Q: What does ML-r2SCAN give for PdTaIrPt (P4mm)?
A: The ε″ (interband, 0.75 eV) is 47.7.

Task: estimate the ML-r2SCAN result for La₂W₃Al₄As (P4̄m2, tetragonal).
Answer: ε″ (interband, 0.75 eV) 35.0

Task: estimate the ML-r2SCAN result for SeNiIr2 (Amm2).
Answer: ε″ (interband, 0.75 eV) 44.3

Q: What does ML-r2SCAN give for YZn₃Ga₉ (R32, rhombohedral)?
A: The ε″ (interband, 0.75 eV) is 124.

Task: estimate the ML-r2SCAN result for Pt4Zn11Al (C2/m).
Answer: ε″ (interband, 0.75 eV) 43.8

Q: What does ML-r²SCAN+rVV10 give for Bi₂B₁₂Sb₃As₂P₉ (P3m1, trigonal)?
A: The ε″ (interband, 0.75 eV) is 1.28.

Q: What does ML-r2SCAN give for GaRhLa (P6̄2m, hexagonal)?
A: The ε″ (interband, 0.75 eV) is 52.

Q: What does ML-r²SCAN+rVV10 give for RhGaSb2 (I-42d)?
A: The ε″ (interband, 0.75 eV) is 26.3.

Q: What does ML-r2SCAN give for ScMgIn₃ (I4̄m2, tetragonal)?
A: The ε″ (interband, 0.75 eV) is 44.4.

Task: estimate the ML-r2SCAN result for NiPd₂Al₆ (Immm, orthorhombic).
Answer: ε″ (interband, 0.75 eV) 28.9

Q: What does ML-r2SCAN give for Ni₂Ir (Cmcm, orthorhombic)?
A: The ε″ (interband, 0.75 eV) is 94.

Q: What does ML-r2SCAN give for BiInSn3 (C2/m)?
A: The ε″ (interband, 0.75 eV) is 112.

Task: estimate the ML-r2SCAN result for Ca₈SiIn₂ (C2/m, monoclinic).
Answer: ε″ (interband, 0.75 eV) 25.8

Q: What does ML-r2SCAN give for IrZn₄C₃ (P3̄, trigonal)?
A: The ε″ (interband, 0.75 eV) is 12.5.

Q: What does ML-r2SCAN give for YTb₅Se₆ (C2/m, monoclinic)?
A: The ε″ (interband, 0.75 eV) is 3.81.

Task: estimate the ML-r2SCAN result for Nb₄AuGaGe₂ (Cm, monoclinic).
Answer: ε″ (interband, 0.75 eV) 47.1

Task: estimate the ML-r2SCAN result for La₃FeSn (Pm3̄m, cubic).
Answer: ε″ (interband, 0.75 eV) 27.4

Q: What does ML-r2SCAN give for La₄N₂F (P3̄m1, trigonal)?
A: The ε″ (interband, 0.75 eV) is 34.2.

Q: What does ML-r2SCAN give for NbCo6Ni12Sn2Ir3 (I4mm)?
A: The ε″ (interband, 0.75 eV) is 70.

Q: What does ML-r2SCAN give for InMg₉Ag₃ (C2/m, monoclinic)?
A: The ε″ (interband, 0.75 eV) is 92.

Q: What does ML-r2SCAN give for Mg3V4CrIr9Ru5 (P3m1)?
A: The ε″ (interband, 0.75 eV) is 53.

Task: estimate the ML-r2SCAN result for Mg₉Ni₅Pd₁₀ (I4/mmm, tetragonal).
Answer: ε″ (interband, 0.75 eV) 51.0

Q: What does ML-r2SCAN give for ZrCu₂Ag (Fm3̄m, cubic)?
A: The ε″ (interband, 0.75 eV) is 44.2.

Q: What does ML-r2SCAN give for Sr₂Ir₄ZnSn₃ (P4̄m2, tetragonal)?
A: The ε″ (interband, 0.75 eV) is 39.8.